Estimates from a network trained on simulations for materials that may not exist (not first-principles results):

When AgKNdO5Ta in P4/nmm, #129 is calculated with ML-DFT-r2SCAN, the static dielectric constant is 14.

We ran ML-r2SCAN+rVV10 with HSE06 band edges on R-3m KNdS2(10-14) on Cmcm Ca3VN3(100) (remark: 4f levels left out) and found that its valence offset (film less substrate) is -1.7 eV.

We ran ML-r2SCAN+rVV10 on Br8FTc2 in P-1, #2 and found that its bulk modulus is 14 GPa.

We ran ML-DFT-HSE06 on O7PuRb2YZn in Fm-3m, #225 and found that its estimated band gap is 2.9 eV.

When Al_i in ordered In0.5Al0.5F2 in Cc, #9 (in the growth that favours it most) is calculated with ML-r2SCAN+rVV10 with HSE06 band edges (remark: further charges may be stable), the formation energy with Fermi level in mid gap is 4.4 eV.

We ran ML-DFT-r2SCAN on Aurivillius-phase Bi2CaNb2O9 and found that its hole mass is 5 m_e.

We ran ML-r2SCAN+rVV10 on La2Th in P6/mmm and found that its bulk modulus is 35 GPa.

We ran ML-DFT-r2SCAN on a C5H3N3O5(001) slab in Cm, #8 and found that its surface energy is 0.1 J/m2.